Machine-learning estimates, not calculations

P63/mmc Tm(0001) on P21/m TaSe3(10-1) by ML-predicted r²SCAN+rVV10 -> work of interfacial separation 2.94 J m-2
tetragonal YSi$_2$(103) on hexagonal Ti$_2$GaC(0001) by ML-predicted r²SCAN+rVV10 -> work of interfacial separation 3.65 J m-2